Within ML-DFT-r2SCAN, Ta2MnCo9 in P4/mmm is found to have a λ × ρ0 of 14.8 ×10⁻¹⁶ Ω m².

Within ML-DFT-r2SCAN, Ga2CuSb4Au in P4/nmm is found to have a λ × ρ0 of 14.5 ×10⁻¹⁶ Ω m².

LaHfIr2Al in I-4m2 was studied in ML-DFT-r2SCAN, where its λ × ρ0 equals 15.6 ×10⁻¹⁶ Ω m².

Within ML-DFT-r2SCAN, TaPdFe in Imma is found to have a λ × ρ0 of 15.8 ×10⁻¹⁶ Ω m².

Sn7Mg in Fm-3m was studied in ML-DFT-r2SCAN, where its λ × ρ0 equals 11.7 ×10⁻¹⁶ Ω m².

Within ML-DFT-r2SCAN, CuMgPtSe4 in Imma is found to have a λ × ρ0 of 35.3 ×10⁻¹⁶ Ω m².

Within ML-r2SCAN+rVV10, V4SbTe5 in Immm is found to have a λ × ρ0 of 58.6 ×10⁻¹⁶ Ω m².

Sc3Ni8Zn in R3m was studied in ML-DFT-r2SCAN, where its λ × ρ0 equals 14.8 ×10⁻¹⁶ Ω m².

AlCrCo in Imma was studied in ML-DFT-r2SCAN, where its λ × ρ0 equals 19.1 ×10⁻¹⁶ Ω m².

Within ML-DFT-r2SCAN, LaYAu2In4 in Amm2 is found to have a λ × ρ0 of 27.8 ×10⁻¹⁶ Ω m².

Within ML-DFT-r2SCAN, HfPd5Co6 in Immm is found to have a λ × ρ0 of 14.7 ×10⁻¹⁶ Ω m².

Within ML-DFT-r2SCAN, Ba2Ca3Cu6F in R-3m is found to have a λ × ρ0 of 23.3 ×10⁻¹⁶ Ω m².

Within ML-DFT-r2SCAN, SrPdZnPt2 in P4/nmm is found to have a λ × ρ0 of 22.7 ×10⁻¹⁶ Ω m².

Within ML-DFT-r2SCAN, Sr4AgSi3 in Pmm2 is found to have a λ × ρ0 of 39.6 ×10⁻¹⁶ Ω m².

Within ML-DFT-r2SCAN, Co3CuGa4 in I4/mmm is found to have a λ × ρ0 of 16.7 ×10⁻¹⁶ Ω m².

Within ML-DFT-r2SCAN, Y2MgFe in P4/mmm is found to have a λ × ρ0 of 17.7 ×10⁻¹⁶ Ω m².

ordered CaRh3Sn0.5Ge0.5 in R-3 was studied in ML-DFT-r2SCAN, where its λ × ρ0 equals 22.5 ×10⁻¹⁶ Ω m².

Within ML-DFT-r2SCAN, NiCuZn6 in C2/m is found to have a λ × ρ0 of 9.7 ×10⁻¹⁶ Ω m².

Mg6Al4Ga8Co6Pd3 in Pca2_1 was studied in ML-DFT-r2SCAN, where its λ × ρ0 equals 27.2 ×10⁻¹⁶ Ω m².

Sr5MgCa5 in P-6m2 was studied in ML-DFT-r2SCAN, where its λ × ρ0 equals 43.7 ×10⁻¹⁶ Ω m².

LaPtZn4 in P-6m2 was studied in ML-DFT-r2SCAN, where its λ × ρ0 equals 13.2 ×10⁻¹⁶ Ω m².

Within ML-DFT-r2SCAN, ScZr3N4 in P6_3/mmc is found to have a λ × ρ0 of 13.8 ×10⁻¹⁶ Ω m².

MnCo5Al2 in Pmc2_1 was studied in ML-DFT-r2SCAN, where its λ × ρ0 equals 13.9 ×10⁻¹⁶ Ω m².

Mn4NiAl5 in P4/mmm was studied in ML-DFT-r2SCAN, where its λ × ρ0 equals 16.1 ×10⁻¹⁶ Ω m².

Nb2Sn3Ni in Cmmm was studied in ML-DFT-r2SCAN, where its λ × ρ0 equals 21.6 ×10⁻¹⁶ Ω m².

Y6NiPd2 in P2_1/c was studied in ML-DFT-r2SCAN, where its λ × ρ0 equals 34.1 ×10⁻¹⁶ Ω m².

Within ML-DFT-r2SCAN, Sc6Cr5 in Immm is found to have a λ × ρ0 of 34.5 ×10⁻¹⁶ Ω m².

Within ML-r2SCAN+rVV10, Sn4Te3O2 in C2/m is found to have a λ × ρ0 of 37.6 ×10⁻¹⁶ Ω m².

Within ML-DFT-r2SCAN, Au3Cu4Sn4 in Immm is found to have a λ × ρ0 of 11.8 ×10⁻¹⁶ Ω m².

Within ML-DFT-r2SCAN, Hf3RhAg in Cmcm is found to have a λ × ρ0 of 17.2 ×10⁻¹⁶ Ω m².

Within ML-DFT-r2SCAN, AuP8Sn2 in C2/m is found to have a λ × ρ0 of 40.9 ×10⁻¹⁶ Ω m².

Within ML-DFT-r2SCAN, Ti2Ta4C3Sn3 in C2/c is found to have a λ × ρ0 of 13.7 ×10⁻¹⁶ Ω m².